Surrogate-model predictions

Q: What does estimated DFT-r2SCAN give for copper diffusing interstitially in 4H-SiC in P6_3mc (q=+2)?
A: The migration barrier is 1.74 eV.

Task: estimate the ML-predicted DFT-r2SCAN result for Va_Zr-mediated Ta_Zr diffusion in tetragonal ZrO2 in P4_2/nmc (q=-3).
Answer: migration barrier 3.48 eV